Estimates, from a fitted model

For each compound: ML-estimated volume per atom [Å³]; ML-estimated Debye temperature [K]; ML-estimated energy of formation [eV/atom]
Ce2B2Cl2O5: 14.73, 381, -3.19
BaY6Mn3B6Te24H2: 27.8, 176, -0.73
K2SrCr2O8 (R-3m): 15.20, 321, -2.26
K5LiP3H3O12: 13.48, 366, -2.32
SrMg(OsS3)2: 19.34, 271, -0.97
Rb1.53Na0.47ZnC2O6: 13.94, 311, -1.86
C5Cl2H8LiN3: 11.28, 300, -0.26
Ba4FeB12: 14.42, 476, -0.32
ZnAg3I6O18: 15.31, 202, -0.44
La2ZnGe6: 21.5, 284, -0.53
Si4F2IS (C2/c): 22.3, 241, -1.06
KAu4F6: 16.92, 145, -1.12
ordered Rb0.5Li0.5VO3: 15.23, 303, -2.43
AlAgPBrO4: 16.15, 303, -2.24
H8Co2BC4N2O3 (P321): 9.46, 374, -0.52
Ta3TlVCl11: 23.2, 186, -1.45
O2Br (Pnma): 16.97, 200, 0.04
Al3Sb5Cl12: 30.2, 154, -1.21
Ag3P: 17.45, 203, 0.03
Cs2H4IBr5NO3: 23.5, 123, -0.88
Na3Pr14Sb6O36: 13.93, 413, -3.01
CaMoP2O7: 12.67, 435, -2.64
LiCd2Sn: 20.9, 185, -0.23
NiGaCCl4O: 23.5, 185, -1.01
InGa6S8: 22.6, 265, -0.89
Zn0.92Mn0.08O: 12.10, 415, -1.81
B2Mg4SO10: 10.57, 627, -2.74
Na4Zr2Se3O15: 13.74, 387, -2.01
Li2Ti2H8N10O3 (P-1): 9.81, 398, -0.65
NaH4SFO4: 10.67, 347, -1.42
Nd4CuSe5Br3O15: 17.05, 277, -2.02
RuWC2O2F6: 15.63, 193, -1.71